ML estimates for real and hypothetical materials (not calculations).

Calculations on ZrRu2O6 in P63/mcm with ML-DFT-r2SCAN (remark: without LO-TO splitting) yield a highest Γ-point phonon frequency of 724 cm-1. With ML-DFT-r2SCAN, we obtain for BiScO3 in R3c (remark: without LO-TO splitting) a highest Γ-point phonon frequency of 670 cm-1. With ML-r²SCAN+U, we obtain for Li6NbCdW3O16 in P2/c (remark: without LO-TO splitting) a highest Γ-point phonon frequency of 885 cm-1. With ML-r²SCANh, we obtain for GdSc3Te6W2O22 in P3 (remark: without LO-TO splitting) a highest Γ-point phonon frequency of 892 cm-1. With ML-r²SCAN+U+rVV10, we obtain for CsMnCo3Br6Cl3 in P21/c (remark: without LO-TO splitting) a highest Γ-point phonon frequency of 292 cm-1. With ML-DFT-r2SCAN, we obtain for Sm4ScGaAl2O12 in R-3 (remark: without LO-TO splitting) a highest Γ-point phonon frequency of 738 cm-1. With ML-DFT-r2SCAN, we obtain for Ir3AsSi2 in P4/mmm (remark: without LO-TO splitting) a highest Γ-point phonon frequency of 399 cm-1. With ML-r²SCAN+rVV10, we obtain for AlSiAsS in P3m1 (remark: without LO-TO splitting) a highest Γ-point phonon frequency of 510 cm-1. Calculations on RuOF2 in C2/c with ML-DFT-r2SCAN (remark: without LO-TO splitting) yield a highest Γ-point phonon frequency of 756 cm-1. Calculations on CsTi2SbO6 in P-1 with ML-DFT-r2SCAN (remark: without LO-TO splitting) yield a highest Γ-point phonon frequency of 856 cm-1. With ML-DFT-r2SCAN, we obtain for MgAl2Bi2O7 in R32 (remark: without LO-TO splitting) a highest Γ-point phonon frequency of 902 cm-1. Calculations on RbPb2Br5 in I4/mcm with ML-r²SCAN+rVV10 (remark: without LO-TO splitting) yield a highest Γ-point phonon frequency of 147 cm-1.